Calculated results with some random noise added

| Formula | Symmetry | Case | Functional | Remark | Result |
|---|---|---|---|---|---|
| BN | P6_3/mmc | La interstitial migration, hexagonal, +3 charge state | approximate HSE | - | energy barrier for migration within the (0 0 1) plane 0.02 eV |
| Al5Y3O12 | Ia-3d | S interstitial migration, garnet, -2 charge state | approximate HSE | r2SCAN's barrier changed by +0.52 eV from the smaller supercell to the larger, so it may not be converged in the cell's size; In r2SCAN a form with the displaced host atom further from the guest, or the host further rearranged, lies up to 0.4 eV below the lowest compact form | migration barrier E_m in the [1 -1 -1] direction 2.02 eV |
| Ga2O3 | C2/m | Zr migration by the interstitial mechanism, β-phase, charge +4 | approximate HSE | In r2SCAN a form with the displaced host atom further from the guest, or the host further rearranged, lies up to 0.2 eV below the lowest compact form | migration barrier E_m in the [0 1 0] direction 1.45 eV |
| AlN | - | Sb interstitial migration, -1 charge state | approximate r²SCAN | r2SCAN's barrier changed by +0.52 eV from the smaller supercell to the larger, so it may not be converged in the cell's size | energy barrier for migration within the (0 0 1) plane 1.77 eV |